The numbers that follow are not calculations or measurements: all are machine-learned estimates of what the specified method would give. Some random noise has been added.

Checked the surrogate r2SCAN meta-GGA work of adhesion (energy per area to part the interface into relaxed surfaces, leaving the impurity where the energy is lower) for Ru(0001) on MnP-structured IrSi(011) with 5.8e14 atoms/cm² of sulfur where the two meet (remark: not checked against measurements) and got about 0.93 J/m².
The predicted work of separation after relaxation for Cu(111) deposited over an amount of boron equivalent to 0.28 ML on X1 oxyorthosilicate-structured La$_{2}$SiO$_{5}$(100) (remark: not checked against measurements), using surrogate r2SCAN meta-GGA, is 1.1 J/m².
For Ta(110) deposited over nitrogen at a coverage of 1 ML on HfO$_{2}$($\bar{1}$11) (baddeleyite type) (remark: not checked against measurements), we find the surrogate r2SCAN meta-GGA impurity-modified work of separation to be 0.93 J/m².
The predicted relaxed adhesion energy (work per area to split the interface, minimized over which surface keeps the impurity) for a layer of Ru(0001) on a substrate of ZrO$_{2}$($\bar{1}$11) (baddeleyite type) with a sheet density of 9.0e14 chlorine atoms per cm² sandwiched between them (remark: this method failed a lab check: a work of adhesion's change between two substrates), using surrogate r²SCAN+rVV10, is 0.57 J/m².
Density functional theory with surrogate r²SCAN+rVV10 puts the relaxed work of separation (cost per unit area of detaching the film, with the impurity on the more favourable face) for Cu(111) on Sc-terminated aluminium diboride-structured ScB$_{2}$(0001) with fluorine at 0.14 monolayer coverage between them (remark: this method has passed no lab check, and failed one on pairs that react) at 2.60 J/m².
Within surrogate r2SCAN meta-GGA, the relaxed separation work (lower of the values for leaving the impurity on the film or on the substrate) for Ni(111) on ilmenite-structured ZnTiO$_{3}$(0001) with fluorine at a coverage of 0.62 ML where the two meet (remark: not checked against measurements) comes to about 0.5 J/m².
Our surrogate r2SCAN meta-GGA estimate of the interfacial work of separation for the interface between TiAl(101) and orthorhombic perovskite-structured CaZrO$_{3}$(001) containing fluorine impurities at 3.3e14 cm⁻² (remark: not checked against measurements) is 1.43 J/m².
For Al$_{3}$Sc(111) on delafossite-structured PtCoO$_{2}$(01$\bar{1}$2) with 11.6 atoms/nm² of hydrogen trapped beneath the film (remark: this method has passed no lab check, and failed one on pairs that react), the work of separation after relaxation expected from surrogate r²SCAN+rVV10 is 2.00 J/m².
Based on surrogate r2SCAN meta-GGA, the relaxed adhesion energy (work per area to split the interface, minimized over which surface keeps the impurity) for a layer of Cr(110) on a substrate of rock salt-structured NbN(110) with 4.2 atoms/nm² of boron sandwiched between them (remark: not checked against measurements) is estimated at 4.4 J/m².
The table lists the surrogate r2SCAN meta-GGA work of separation after relaxation for the Ag(001)-on-Ta-terminated TaN(0001) (ε-TaN type) interface carrying 1.0e15 fluorine atoms per square centimetre (remark: not checked against measurements) as 0.2 J/m².
Surrogate r²SCAN+rVV10 predicts the interfacial work of separation for the Al(001)/Ti-terminated aluminium diboride-structured TiB$_{2}$(0001) boundary decorated with 1/4 ML of manganese (remark: this method has passed no lab check, and failed one on pairs that react) to be 4.1 J/m².
According to surrogate r2SCAN meta-GGA, the separation energy per unit area (after relaxation, impurity kept on the side that minimizes the energy) for an interface holding 7.4e14 atoms/cm² of manganese between Os(0001) and TiO$_{2}$(100) (rutile type) (remark: not checked against measurements) equals 1.8 J/m².
Q: What is the surrogate r2SCAN meta-GGA work of separation (relaxed, with the impurity staying on whichever surface gives the lower energy) for Si$_{3}$N$_{4}$(10$\bar{1}$0) (β-silicon nitride type) covered first with nitrogen at 9.1 atoms per nm² and then with RuAl(110) (remark: not checked against measurements)? A: 1.9 J/m².
For the interface between Sb(0001) and wurtzite-structured AlN(11$\bar{2}$0) containing 5.6 atoms/nm² of sulfur (remark: this method failed its lab check), the relaxed film-substrate work of separation at the surrogate r²SCAN+rVV10 level of theory is 0.5 J/m².
Applied to the Ta(110)/spinel-structured MgAl$_{2}$O$_{4}$(001) junction incorporating carbon at an areal density of 12.3 nm^-2 (remark: not checked against measurements), surrogate r2SCAN meta-GGA gives the film-substrate work of separation (including relaxation, with the impurity remaining on the surface where it is more stable) as 0.7 J/m².
Next is a film of Ti(0001) on bismite-structured Bi$_{2}$O$_{3}$($\bar{1}$01) with boron at a dose of 1.1e15 cm^-2 at the interface (remark: not checked against measurements), where surrogate r2SCAN meta-GGA puts the impurity-modified work of separation at 3.1 J/m².
For the film-substrate work of separation (including relaxation, with the impurity remaining on the surface where it is more stable) for the Ni(001)/ZrO$_{2}$(100) (polar orthorhombic hafnia type) interface with 13.6 chromium atoms per square nanometre (remark: not checked against measurements), the surrogate r2SCAN meta-GGA value is about 2.8 J/m².
